Estimates, from a fitted model

# ML-estimated energy gap [eV]; ML-estimated thermal conductivity [W/m·K]; ML-estimated Debye temperature [K]; ML-estimated rigidity modulus [GPa]; ML-estimated highest phonon frequency ω_max [cm⁻¹]
As2Pb4O9: 3.7 1.58 220 20.3 851
Sn0.8V0.2O2: 2.8 13.2 560 96 816
ClInLu2O4: 4.2 4.00 310 45.7 686
Sr2ZnB2Se3S3: 3.1 1.01 230 18.2 956
PPbO3: 4.3 1.48 270 26.0 1089
CoLaO9W2: 2.3 2.17 340 46.2 938
Cd2AgInS4: 1.9 2.00 210 16.4 326
SrGaH5: 4.2 2.04 350 19.3 1892
BaPrBr5: 5.0 0.54 170 13.2 172
Sn0.917In0.083O: 1.7 2.46 280 25.7 582
Si0.2Ge0.8Se2: 2.2 1.60 190 13.4 441
Pr3WO5.92S0.08Cl3: 3.4 1.40 330 47.3 785
RbAlTe2: 2.6 1.12 140 9.2 348
ErBiSe2O: 0.75 1.35 190 29.7 415
SrPr2Ta2O9: 4.2 1.35 400 70 844
SmTlTe2: 0.9 0.92 150 19.0 131